Machine-learning estimates, not calculations

Formula; Functional; Remark; Result
trigonal CaMg₂N₂(0001) with a hexagonal YSF(0001) overlayer; estimated r2SCAN+rVV10; -; work of separation per unit area 0.97 J/m^2
Fm-3m Cu(100) on Fm-3m Ni(111); estimated r2SCAN+rVV10; -; work of separation per unit area 3.79 J/m^2
Pm-3m Ni3Si(100) on P42/mnm CoF2(100); estimated r2SCAN+rVV10; this method failed a lab check: work of separation; work of separation per unit area 1.21 J/m^2
Im-3m Ir3Ge7(100) on P4/nmm CuMnAs(001); estimated r2SCAN+rVV10; -; work of separation per unit area 2.61 J/m^2
tetragonal AgIn₅Se₈(001) with an orthorhombic TiB(001) overlayer; estimated r2SCAN+rVV10; this method failed a lab check: work of separation; work of separation per unit area 2.54 J/m^2
I-42d AgGaS2(101) on P42/mnm FeGa3(101); estimated r2SCAN+rVV10; -; work of separation per unit area 1.36 J/m^2
hexagonal Co(101̄1) with an orthorhombic Co₂Si(001) overlayer; estimated r2SCAN+rVV10; -; work of separation per unit area 4.25 J/m^2
CoAl(110) bonded to FeSi-structured RhSi(110); estimated r2SCAN+rVV10; this method has passed no lab check, and failed one on pairs that react; interface separation energy 3.34 J/m^2
cubic Pt(110) with a tetragonal Gd₂BiO₂(103) overlayer; estimated r2SCAN+rVV10; -; work of separation per unit area 2.84 J/m^2
I-42d ZnSnSb2(110) on Pm-3m K3OI(110); estimated r2SCAN+rVV10; -; work of separation per unit area 0.32 J/m^2
R-3m Bi(0001) on P-3m1 ZrSe2(0001); estimated r2SCAN+rVV10; this method failed a lab check: work of separation; work of separation per unit area 0.38 J/m^2
hexagonal Cr₂AlC(0001) with a cubic CoAl(110) overlayer; estimated r2SCAN+rVV10; -; work of separation per unit area 4.97 J/m^2
trigonal BiPO₄(101̄0) with a cubic Mo₃Al₂C(110) overlayer; estimated r2SCAN+rVV10; this method failed a lab check: work of separation; work of separation per unit area 1.86 J/m^2
I4/mmm Pt2Si(101) on Im-3m Fe(110); estimated r2SCAN+rVV10; -; work of separation per unit area 3.55 J/m^2
R-3m LaCuO2(01-12) on P-3m1 BaMg2Sb2(10-11); estimated r2SCAN+rVV10; -; work of separation per unit area 0.77 J/m^2
rhombohedral Ba₂BiSbO₆(011̄2) with a cubic CuI(100) overlayer; estimated r2SCAN+rVV10; -; work of separation per unit area 0.77 J/m^2